Estimates, from a fitted model

Here we consider Fe$_{2}$N$_{0.658}$Ge$_{0.0524}$C$_{0.2096}$, which has an ML-estimated coefficient of linear thermal expansion of 21 10⁻⁶/K.
Here we consider SrO$_{13}$, which has an ML-estimated coefficient of linear thermal expansion of 29 10⁻⁶/K.
Here we consider DyLi6B3Se9 [P21/c], which has an ML-estimated coefficient of linear thermal expansion of 17 10⁻⁶/K.
Here we consider Ga$_{2}$GeO$_{5}$, which has an ML-estimated coefficient of linear thermal expansion of 7.8 10⁻⁶/K.
Here we consider Ti$_{3}$GaN$_{2}$, which has an ML-estimated coefficient of linear thermal expansion of 9 10⁻⁶/K.